# Machine-learning estimates for real and hypothetical materials

I-42d SiO2(001) on I41/a SrZnF4(001) by ML-r²SCAN+rVV10 with HSE06 band edges -> conduction band offset (SiO₂ relative to SrZnF₄) 0.62 eV